CoCuBi5AuSe8S2 (P63mc), (21-30) surface by ML-r2SCAN+rVV10 → surface energy 0.51 J/m2
Tb on 4H-SiC(0001) by ML-DFT-r2SCAN → interface energy 0.70 J/m²